In place of calculations or measurements, all entries below give a machine-learned model's estimate of what the named method would yield. Some random noise has been added.

We consider the Ag(001)-on-rutile-type GeO2(100) interface carrying C at a coverage of 0.20 ML (remark: not checked against measurements), for which the surrogate r2SCAN work of adhesion (energy per area to part the interface into relaxed surfaces, leaving the impurity where the energy is lower) is 0.1 J/m².
System: the TiAl(101)/tetragonal zirconia-type HfO2(101) interface after the addition of 3.3 atoms/nm² of Cl (remark: not checked against measurements); functional: surrogate r2SCAN; relaxed work of separation (cost per unit area of detaching the film, with the impurity on the more favourable face): 0.4 J/m2.
Property: relaxed interfacial work of separation; system: the Au(111)/PdSi(111) (MnP structure) interface after the addition of Cl at an areal density of 6.0 nm^-2 (remark: this method has passed no lab check, and failed one on pairs that react); surrogate r2SCAN+rVV10 value: 0.6 J/m².
Evaluating the film-substrate work of separation (including relaxation, with the impurity remaining on the surface where it is more stable) for Bi(0001) on tungsten carbide-type TaN(10-10) with 4.0 atoms of H per square nanometre where the two meet (remark: not checked against measurements) with surrogate r2SCAN gives about 0.0 J/m2.
If you need the separation energy per unit area (after relaxation, impurity kept on the side that minimizes the energy) for Cu(111) deposited over 8.6e14 Mg atoms per square centimetre on shcherbinaite-type V2O5(001) (remark: this method failed a lab check: a work of adhesion's change between two substrates), surrogate r2SCAN+rVV10 gives 1.60 J/m2.
Checked the surrogate r2SCAN+rVV10 relaxed separation energy per unit area for an overlayer of Fe(110) on rock salt-type TiN(001) with 7.5 atoms of H per square nanometre at the buried interface (remark: this method has passed no lab check, and failed one on pairs that react) and got 1.8 J/m².
Next is the TiN(001)/ζ-Fe2N-type V2C(110) stack with N impurities at 3.7e14 cm⁻² between the layers (remark: this method has passed no lab check, and failed one on pairs that react), where surrogate r2SCAN+rVV10 puts the relaxed separation energy per unit area at 2.0 J/m².
In the surrogate r2SCAN description of a layer of Sn(100) on a substrate of B-ended ScB2(11-21) (aluminium diboride structure) with 1.3e15 S atoms per square centimetre sandwiched between them (remark: not checked against measurements), the impurity-modified work of separation is 0.5 J/m2.
Next is Nb(110) on polar orthorhombic hafnia-type ZrO2(210) with a sheet density of 2.6e14 H atoms per cm² where the two meet (remark: not checked against measurements), where surrogate r2SCAN puts the relaxed work of separation (cost per unit area of detaching the film, with the impurity on the more favourable face) at 1.5 J/m2.
As for the RuAl(110)/fluorite-type CaF2(110) boundary decorated with 7.2 F atoms per square nanometre (remark: not checked against measurements), the film-substrate work of separation (including relaxation, with the impurity remaining on the surface where it is more stable) with surrogate r2SCAN comes out at 0.8 J/m2.
Surrogate r2SCAN relaxed work of separation (impurity left on the energetically preferred surface) for Au(001) on aluminium diboride-type ScB2(10-11) with 1.1e15 atoms/cm² of F where the two meet (remark: not checked against measurements): 0.12 J/m2.
The surrogate r2SCAN+rVV10 data give the relaxed interfacial work of separation for Rh(001) on delafossite-type PtCoO2(01-12) with 12.7 atoms of Mn per square nanometre trapped beneath the film (remark: this method has passed no lab check, and failed one on pairs that react) as 4.10 J/m².
When TiAl(101)/orthorhombic perovskite-type CaZrO3(001) with S at an areal density of 9.8 nm^-2 between film and substrate (remark: this method failed a lab check: a work of adhesion's change between two substrates) is treated with surrogate r2SCAN+rVV10, the relaxed work of adhesion is about 1.2 J/m2.
As for the Ta(110)/Ti-ended 211 MAX-type Ti2AlN(0001) interface after the addition of 13.1 atoms of Mn per square nanometre (remark: this method has passed no lab check, and failed one on pairs that react), the interfacial work of separation (both surfaces relaxed, impurity retained by the one that binds it more strongly) with surrogate r2SCAN+rVV10 comes out at 5.4 J/m2.
